## CuInTe$_{2}$ (I-42d), Va$_{\mathrm{Te}}$ (q = 0) defect, Te-rich
ML-r²SCAN+rVV10 results
E$_{form}$: 2.31 eV

## Mo(110) on top of La$_{2}$Si$_{2}$O$_{7}$(011)
ML-r²SCAN+rVV10 results
remark: this method failed a lab check
interface separation energy: 0.99 J/m^2

## HgSiF$_{6}$ (Fm-3m), Va$_{\mathrm{Si}}$ defect, in the growth limit that most favours this defect
ML-r²SCAN with HSE06 band edges results
remark: further charges may be stable
midgap formation energy: 6.60 eV

## RhSn$_{2}$/CdS(000-1) stack
ML-r²SCAN with HSE06 band edges results
remark: this method failed a lab check
barrier height Φ$_{Bn}$: 0.43 eV